Learned estimates of DFT results for known or invented materials

crystal, space group, case, method, remark, (+/0) defect level above the top of the valence band [eV]
monoclinic ZnP2, P21/c, sulfur at the phosphorus position, ML-HSE, further charges may be stable, 0.63
hexagonal CuO, P63mc, nitrogen at the oxygen position, ML-r²SCAN with HSE06 band edges, further charges may be stable, 0.45
hexagonal SiC, P63mc, sulfur at the carbon position, ML-HSE, further charges may be stable, 2.72
NaAu(IO3)4, P1, Cl on O's site, ML-HSE, further charges may be stable, 2.59
orthorhombic RuSe2, Pnnm, chlorine at the selenium position, ML-r²SCAN with HSE06 band edges, further charges may be stable, 0.79
trigonal AuGeNbO5, P-3, vacant oxygen site, ML-HSE, further charges may be stable, 0.98
tetragonal Zn2GeO4, I-42d, native oxygen interstitial, ML-r²SCAN with HSE06 band edges, further charges may be stable, 1.27
hexagonal Li2O2, P63/mmc, chlorine at the oxygen position, ML-r²SCAN with HSE06 band edges, further charges may be stable, 0.95
monoclinic La2ScAlO6, P21/c, zirconium at the lanthanum position, ML-r²SCAN with HSE06 band edges, further charges may be stable, 4.95
alpha-MgSO4, -, nitrogen at the oxygen position, ML-r²SCAN with HSE06 band edges, further charges may be stable, 1.09
monoclinic Ca2SnO4, P21/c, yttrium at the calcium position, ML-r²SCAN with HSE06 band edges, further charges may be stable, 4.29
rhombohedral MgBeTe4S, R-3, native beryllium interstitial, ML-r²SCAN+rVV10 with HSE06 band edges, further charges may be stable, 0.89
triclinic Li4SnO4, P-1, native oxygen interstitial, ML-r²SCAN with HSE06 band edges, further charges may be stable, 1.09
cubic MgZn7Te8, F-43m, chromium at the magnesium position, ML-HSE, further charges may be stable, 0.11
tetragonal ZnGa2GeN4, I-42m, oxygen at the nitrogen position, ML-r²SCAN with HSE06 band edges, further charges may be stable, 3.02
triclinic InSc7O12, P-1, fluorine at the oxygen position, ML-HSE, further charges may be stable, 4.91
tetragonal Ca4As2O, I4/mmm, vacant arsenic site, ML-DD-RSH-CAM, further charges may be stable, 2.22
orthorhombic As2O5, -, nitrogen at the oxygen position, ML-HSE, further charges may be stable, 0.53
orthorhombic Ag2O3, Fdd2, ruthenium interstitial defect, ML-r²SCAN with HSE06 band edges, further charges may be stable, 1.60
tetragonal Zn2TeSe, P-4m2, manganese at the zinc position, ML-r²SCAN+rVV10 with HSE06 band edges, further charges may be stable, 0.01
tetragonal AgIn5Se8, P-42m, strontium at the silver position, ML-HSE, further charges may be stable, 1.16
SrCa3CePbO8, P-1, interstitial O, ML-DD-RSH-CAM, further charges may be stable, 1.83
monoclinic LuYO2(O2), Cm, chlorine at the oxygen position, ML-DD-RSH-CAM, further charges may be stable, 3.34
trigonal Si2SeS3, P3m1, hydrogen interstitial defect, ML-r²SCAN+rVV10 with HSE06 band edges, further charges may be stable, 1.33